Approximate values: calculated results with some random noise added.

Note on B on Ga's site next to S on As's site in zinc-blende GaAs (F-43m): binding energy E_b for E_F at midgap (energy released on pairing) with approximate hybrid DFT (HSE06) is -0.26 eV.
Going by approximate DFT (r2SCAN), the E_f^vac for Zr migration by the vacancy mechanism in Au (Fm-3m, fcc, on Au's site, paired with a vacancy of Au) should be about 0.43 eV.
For the 2D heterostructure BiClTe/SnS2, the conduction band step from SnS2 to BiClTe expected from approximate r2SCAN+rVV10 with HSE06 band edges is about 0.49 eV.
What does approximate hybrid DFT (HSE06) give for the trap level E_t − E_v (+3/+1) of a Te monovacancy next to Al at the Zn position (V_Te–Al_Zn) in ZnTe (F-43m) (remark: Al_Zn–v_Te can rearrange into a lower defect)? about 0.4 eV.
In the case of Zn substituting for Ge or Si at the Si/Si0.75Ge0.25(001) interface (2D concentration of 1.66×10¹⁴ atoms per cm²) (remark: the alloy is an ordered stand-in), the dopant energy in bulk Si relative to bulk Si0.75Ge0.25 from approximate hybrid DFT (HSE06) is 0.37 eV.
We report the approximate hybrid DFT (HSE06) binding energy E_b for neutral defects (energy released on pairing) for a F interstitial defect next to S at the O position (F_i–S_O) in monoclinic HfO2 (remark: S_O–F_i can rearrange into a lower defect; the host may rearrange around F_i(0); F_i can rearrange into a lower defect) as about 1.3 eV.
Going by approximate DFT (r2SCAN), the (0 0 1) in-plane migration barrier for migration of the Pt interstitial in BN (P6_3/mmc, hexagonal, neutral) should be 0.13 eV.
The short answer is that the approximate HSE06 + SOC valence band step from In0.5Ga0.5As0.25P0.75 to GaAs for GaAs/In0.5Ga0.5As0.25P0.75 on GaAs(001) is 0.15 eV.
Approximate DFT (r2SCAN) puts the ΔE_m for 3D migration for Sn migration by the interstitial mechanism in Ge (Fd-3m, diamond-cubic, charge +2) at about 1.42 eV.
According to approximate DFT (r2SCAN), the free energy of grain boundary segregation for tantalum containing dissolved silver at 400 kelvin equals -0.5 eV.
Entry for F-43m AlP (110) with an I4_1/amd MoB (001) overlayer (remark: this method failed a lab check: a barrier's change between two metals on one substrate): approximate r2SCAN+rVV10 with HSE06 band edges hole injection barrier = about 2.24 eV.
For a H interstitial defect next to Ga at the Si position (H_i–Ga_Si) in alpha-quartz SiO2, we find the approximate hybrid DFT (HSE06) binding energy E_b for E_F at the CBM (energy released on pairing) to be about -1.05 eV.
Method: approximate DFT (r2SCAN); property: impurity segregation energy (interface minus bulk In0.5Al0.5As); structure: an interfacial Sc impurity occupying the Al, Ga or In site in the In0.5Al0.5As-on-In0.5Ga0.5As(001) heterostructure (2D concentration of 0.72×10¹⁴ atoms per cm²); value: -0.06 eV.
The approximate HSE06 + SOC data give the conduction band step from Si0.8125Ge0.1875 to Si0.0625Ge0.9375 for the SiGe (18.75% Ge)–SiGe (93.75% Ge) heterointerface (substrate: Si0.4375Ge0.5625(001)) as about 0.45 eV.
The predicted impurity segregation energy (interface minus bulk Si0.5Ge0.5) for Li as an interstitial at the interface of Si0.5Ge0.5 on Si(001) (0.84×10¹⁴ per cm²) (remark: the alloy is an ordered stand-in), using approximate DFT (r2SCAN), is 0.06 eV.
The entry for the interface between Y (0001) and fluorite-structured SrF2 (111) records the approximate r2SCAN+rVV10 with HSE06 band edges electron injection barrier as 1.6 eV.
